Approximate values: calculated results with some random noise added.

Note on sulfur replacing germanium or silicon at the interface of Si0.5Ge0.5 grown on (001)-oriented germanium (1.55×10¹⁴ cm⁻²) (remark: the alloy is an ordered stand-in): energy relative to the main interface site (in place of Ge, in the second atomic layer of Si0.5Ge0.5) with approximate HSE06 is 0.0 eV.
With approximate r2SCAN, the energy relative to the main interface site (in place of Si, in the interior of Si) for interstitial Br at the Ge/Si(110) interface (1.59×10¹⁴ cm⁻²) (remark: another sort of site lies lower) is 0.2 eV.
Turning to Sc substituting for Al or Ga at the Al0.5Ga0.5As/GaAs(001) interface (1.56×10¹⁴ cm⁻²), the approximate HSE06 energy relative to the main interface site (in place of Ga, in the second atomic layer of GaAs) amounts to about 0.08 eV.
If you need the energy relative to the main interface site (in place of Al, in the interior of AlAs) for Be substituting for Al or Ga at the AlAs/GaAs(001) interface (1.56×10¹⁴ cm⁻²), approximate HSE06 gives 0.36 eV.
In this work, the energy relative to the main interface site (in place of N, in the sixth atomic layer of GaN) for substitutional Sb on the N site at the AlN/GaN(0001) interface (2.85×10¹⁴ cm⁻²) at the approximate r2SCAN level is about 0.0 eV.
Using approximate r2SCAN, we find that the energy relative to the main interface site (in place of As, in the interior of GaAs) for substitutional Sb on the As site at the In0.25Ga0.75As/GaAs(001) interface (1.56×10¹⁴ cm⁻²) is 0.0 eV.
Turning to Sc substituting for Al or Ga at the AlN/GaN(0001) interface (2.85×10¹⁴ cm⁻²), the approximate r2SCAN energy relative to the main interface site (in place of Al, in the second atomic layer of AlN) amounts to 0.0 eV.
With exchange and correlation described by approximate r2SCAN, the energy relative to the main interface site (in place of Si, in the interior of Si) for boron substituted for germanium or silicon at the interface of Si0.75Ge0.25 grown on Si(110) (1.19×10¹⁴ cm⁻²) (remark: the alloy is an ordered stand-in) is 0.1 eV.
Note that the approximate HSE06 energy relative to the main interface site (in place of Ge, in the first atomic layer of Si0.75Ge0.25) for sulfur substituted for germanium or silicon at the interface of Si0.75Ge0.25 grown on Si(110) (1.19×10¹⁴ cm⁻²) (remark: the alloy is an ordered stand-in) is 0.00 eV.
The approximate HSE06 functional places the energy relative to the main interface site (in place of Si, in the second atomic layer of Si0.5Ge0.5) for In in place of Ge or Si at the interface of Si0.5Ge0.5 on Si(111) (1.95×10¹⁴ per cm²) (remark: the alloy is an ordered stand-in) at -0.01 eV.
The approximate HSE06 result for the energy relative to the main interface site (in place of In, in the interior of InP) of Si in place of Al or In at the interface of In0.5Al0.5As on InP(001) (1.43×10¹⁴ per cm²) is about 0.07 eV.
Going by approximate HSE06, the energy relative to the main interface site (in place of Ge, in the interior of Si0.5Ge0.5) for antimony substituted for germanium or silicon at the interface of Si0.5Ge0.5 grown on Si(111) (1.95×10¹⁴ cm⁻²) (remark: the alloy is an ordered stand-in) should be about 0.04 eV.
Note that the approximate r2SCAN energy relative to the main interface site (in place of Si, in the interior of Si0.75Ge0.25) for bismuth substituted for germanium or silicon at the interface of Si0.75Ge0.25 grown on Si(110) (1.19×10¹⁴ cm⁻²) (remark: the alloy is an ordered stand-in) is about 0.06 eV.
For Al in place of Ge or Si at the interface of Si0.5Ge0.5 on Si(110) (1.19×10¹⁴ per cm²) (remark: the alloy is an ordered stand-in), approximate HSE06 gives the energy relative to the main interface site (in place of Ge, in the second atomic layer of Si0.5Ge0.5) as about 0.07 eV.
For C in place of Sb at the interface of InAs on GaSb(001) (1.33×10¹⁴ per cm²), the approximate r2SCAN energy relative to the main interface site (in place of Sb, in the seventh atomic layer of GaSb) is 0.1 eV.
